Surrogate-model predictions for possibly hypothetical materials:

B4 Fe8 Hf3 Rh4 Sc1 (space group Cmcm); ML-r2SCAN; predicted band gap E_g 0.00 eV